Learned estimates of DFT results for possibly hypothetical materials:

When triclinic Zn2SiO4 in P-1, no. 2 is calculated with ML-r²SCAN0, the electronic permittivity is 2.83.
We ran ML-r²SCAN+U and HSE06 on Na3Cu2FeO6 in R3 and found that its electronic permittivity is 5.67.
When K3WO(SH)S3 in Pmn21 is calculated with ML-r²SCAN+rVV10, the shear modulus is 10.2 GPa.
When Er3Si5 on β-Ga2O3(100) is calculated with ML-DFT-r2SCAN, the interface energy is -3.91 J/m².
We ran ML-r²SCAN+rVV10 on rhombohedral Bi2Se3(0001) deposited on TbOBr(001) (P4/nmm) (remark: this method failed a lab check) and found that its work of separation is 0.23 J/m².
When Pb_Tl in orthorhombic Cu2Tl2S3 in Pnma, no. 62 is calculated with ML-r²SCAN+rVV10 with HSE06 band edges (remark: further charges may be stable), the transition level above valence band (0/-1) is 0.88 eV.
We ran ML-r²SCAN+rVV10 with HSE06 band edges on v_Sb in monoclinic BiSb3Te6 in P21/m, no. 11 (growth conditions giving the lowest defect formation energy) (remark: further charges may be stable) and found that its formation energy with Fermi level in mid gap is 0.21 eV.
We ran ML-DFT-r2SCAN on rhombohedral Cu6Pd5Fe in R3m, no. 160 and found that its plasma frequency is 4.86 eV.
When amorphous 71SiO2-16.8B2O3-12.3La2O3 (mol%) is calculated with ML-DFT-r2SCAN (remark: a learned potential made the glass), the static dielectric constant is 7.06.
When the Li/c-BN(001) contact is calculated with ML-r²SCAN with HSE06 band edges (remark: this method failed a lab check), the electron barrier is 3.02 eV.
We ran ML-HSE06 + spin-orbit coupling on the junction between Al0.1875Ga0.8125As and In0.0625Ga0.9375As, coherently strained to (001)-oriented GaAs (remark: this method failed a lab check) and found that its electron barrier from the first layer into the second is -0.21 eV.
When amorphous Fe62Hf25Si13 is calculated with ML-DFT-r2SCAN (remark: a learned potential made the glass), the formation energy is -0.11 eV/atom.
When CuPd(110) on Co-ended CoSi(111) (FeSi structure) is calculated with ML-r²SCAN+rVV10 (remark: this method failed a lab check), the work of separation is 3.48 J/m².
When Ta4NbCr in P4/mmm is calculated with ML-DFT-r2SCAN, the plasma frequency is 6.66 eV.
When triclinic C8H12ClCu in P-1, no. 2 is calculated with ML-DFT-HSE06, the predicted band gap is 4.58 eV.
We ran ML-DFT-r2SCAN on orthorhombic Al2HgSiP4(110) in Pmn21, no. 31 and found that its ionization energy is 5.75 eV.
When the interface between Sn(100) and N-terminated Ta2N(11−21) (ε-Fe2N structure) is calculated with ML-r²SCAN+rVV10 (remark: this method failed a lab check), the work of separation is 1.21 J/m².
We ran ML-r²SCAN+rVV10 on tetragonal Bi2In5TeO in I4/mcm, no. 140 and found that its bulk modulus is 43.3 GPa.
We ran ML-DFT-r2SCAN on cubic Pu3CCl3 in I4132, no. 214 and found that its shear modulus is 26.0 GPa.
We ran ML-DFT-r2SCAN on tetragonal Al2Lu2CaO7 in I4/mmm, no. 139 and found that its electronic permittivity is 3.83.
When monoclinic Rh2Ca6N in P21/c, no. 14 is calculated with ML-DFT-r2SCAN, the plasma frequency is 2.16 eV.
We ran ML-r²SCAN+rVV10 on hexagonal MoN(10-10) deposited on monoclinic Ba2TiO4(010) (remark: this method failed a lab check) and found that its work of separation is 1.30 J/m².
When orthorhombic Ga9Mg2Ba3 in Immm, no. 71 is calculated with ML-DFT-r2SCAN, the formation energy is -0.40 eV per atom.
When a hexagonal YCu5(11-21) contact on orthorhombic FeAs2(010) is calculated with ML-r²SCAN+rVV10 with HSE06 band edges (remark: this method failed a lab check), the electron barrier is 0.42 eV.